Approximate values from a learned model for known or invented materials:

Calculations on Cs3Na6Sb7Se14S4 in Pmc2_1 with ML-r²SCAN+rVV10 yield an effective mass (holes) of 2.31 m_e.
Calculations on C10H9ClN2O in P-1 with ML-r²SCAN+rVV10 yield an effective mass (holes) of 7.8 m_e.
With ML-r²SCAN+rVV10, we obtain for C16H15FN2O4 in P-1 an effective mass (holes) of 11.8 m_e.
Calculations on Nb2SO3F2 in P-1 with ML-DFT-r2SCAN yield an effective mass (holes) of 2.52 m_e.
Calculations on C12H8Ag3N3O7 in P-1 with ML-r²SCAN+rVV10 yield an effective mass (holes) of 7.9 m_e.
With ML-DFT-r2SCAN, we obtain for Zn(NH2)F in Pmm2 an effective mass (holes) of 1.52 m_e.
With ML-HSE06 with spin-orbit coupling where it matters, averaged at 300 K, over all directions, we obtain for HgAl2Se4 in I-42m (carriers: holes) an avg. mh* at the HSE06 level of 0.81 m_e.
With ML-DFT-r2SCAN, we obtain for Bi4NbO8Br in Pbcn an effective mass (holes) of 2.35 m_e.
With ML-r²SCAN+U, we obtain for VCuAg2P2O9 in P21/c an effective mass (holes) of 11.1 m_e.
Calculations on Ag2Nb4O11 in Cc with ML-DFT-r2SCAN yield an effective mass (holes) of 6.1 m_e.
With ML-r²SCAN+rVV10, we obtain for As8Se8I4BrCl3 in Pma2 an effective mass (holes) of 0.96 m_e.
Calculations on Tl4BaU3O12 in Im-3m with ML-DFT-r2SCAN yield an effective mass (holes) of 1.30 m_e.
With ML-DFT-r2SCAN, we obtain for NiMg14ZnO16 in P4/mmm an effective mass (holes) of 3.02 m_e.
With ML-r²SCAN+rVV10, we obtain for Tl2SnAsPO6 in P-3m1 an effective mass (holes) of 1.45 m_e.
With ML-r²SCAN+rVV10, without spin-orbit coupling, averaged at 300 K, over all directions, we obtain for Li6TmGe2HS5 in P-6m2 a ⟨mh*⟩ of 0.49 m_e.
With ML-r²SCAN+rVV10, we obtain for Cs2Sc4Ge2Te3S6 in P6_3mc an effective mass (holes) of 0.88 m_e.